Estimates from a network trained on simulations for real and hypothetical materials

Calculations on a magnesium dopant on a copper site in copper(I) dicyanamide (CuC₂N₃) (space group Cmcm) with ML-HSE06 (remark: further charges may be stable) yield a (+/0) defect level above the top of the valence band of 3.1 eV.

With ML-r2SCAN with HSE06 band edges, we obtain for H on O's site in SrPbV2O8 (space group C2/c) (remark: further charges may be stable) a (+/0) defect level above the top of the valence band of 2.6 eV.

With ML-DD-RSH-CAM, we obtain for an interstitial copper atom in cotunnite-type calcium difluoride (remark: further charges may be stable) a (+/0) defect level above the top of the valence band of 8.9 eV.

With ML-r2SCAN with HSE06 band edges, we obtain for a silicon dopant on a gallium site in ZnGaAsS (space group R3m) (remark: further charges may be stable) a (+/0) defect level above the top of the valence band of 1.9 eV.

With ML-DD-RSH-CAM, we obtain for Br on S's site in CuPt2S4 (space group P2/m) (remark: further charges may be stable) a (+/0) defect level above the top of the valence band of 0.8 eV.

Calculations on a fluorine dopant on an oxygen site in CsS₂O₃ (space group Cc) with ML-HSE06 (remark: further charges may be stable) yield a (+/0) defect level above the top of the valence band of 2.2 eV.

Calculations on a lanthanum dopant on a calcium site in calcium nitride fluoride (Ca₂NF) (space group Fd3̄m) with ML-r2SCAN with HSE06 band edges (remark: further charges may be stable) yield a (+/0) defect level above the top of the valence band of 2.2 eV.

Calculations on the molybdenum self-interstitial in molybdenum(IV) telluride (MoTe₂) (space group R3m) with ML-r2SCAN+rVV10 with HSE06 band edges (remark: further charges may be stable) yield a (+/0) defect level above the top of the valence band of 0.9 eV.